Estimated by a model fitted to DFT

At the surrogate r2SCAN+rVV10 level, the monoclinic nickel tungstate (120)/orthorhombic rhodium(III) oxide (100) interface shows a work of separation of 1.94 J/m^2. At the surrogate r2SCAN+rVV10 level, the hexagonal titanium(0001)/cubic lead telluride (110) interface (remark: this method failed a lab check: work of separation) shows a work of separation of 2.05 J/m^2. According to surrogate r2SCAN+rVV10, the silica(001) [P4<sub>1</sub>2<sub>1</sub>2]/scheelite zirconium germanate (001) interface has a work of separation of 2.73 J/m^2. According to surrogate r2SCAN+rVV10, the orthorhombic Bi<sub>2</sub>GeO<sub>5</sub>(110)/orthorhombic lanthanum borate (100) interface has a work of separation of 1.04 J/m^2. At the surrogate r2SCAN+rVV10 level, the orthorhombic Ru<sub>5</sub>Si<sub>3</sub>(010)/orthorhombic thallium fluoride (001) interface (remark: this method failed a lab check: work of separation) shows a work of separation of 1.01 J/m^2. According to surrogate r2SCAN+rVV10, titanium aluminide (101)/Mg-terminated aluminium diboride-structured magnesium diboride (0001) (remark: this method has passed no lab check, and failed one on pairs that react) has a work of separation of 2.39 J/m^2. According to surrogate r2SCAN+rVV10, the hexagonal dysprosium(0001)/MgCu2-type YPt<sub>2</sub>(110) interface has a work of separation of 3.55 J/m^2. At the surrogate r2SCAN+rVV10 level, Co(0001) on Ga2O3(11−20) (corundum structure) (remark: this method failed a lab check: a work of adhesion's change between two substrates) shows a work of separation of 1.63 J/m^2. According to surrogate r2SCAN+rVV10, the cubic lanthanum nitride (100)/kesterite-type CZTS(100) interface has a work of separation of 1.05 J/m^2. According to surrogate r2SCAN+rVV10, the hexagonal molybdenum phosphide (0001)/cubic trivanadium silicide (111) interface has a work of separation of 5.5 J/m^2. According to surrogate r2SCAN+rVV10, the trigonal lanthanum oxysulfide (0001)/α-BaCu<sub>2</sub>Se<sub>2</sub>(100) interface has a work of separation of 1.12 J/m^2. According to surrogate r2SCAN+rVV10, the hexagonal cobalt(10-11)/orthorhombic Cu<sub>3</sub>AsS<sub>4</sub>(010) interface (remark: this method failed a lab check: work of separation) has a work of separation of 2.51 J/m^2.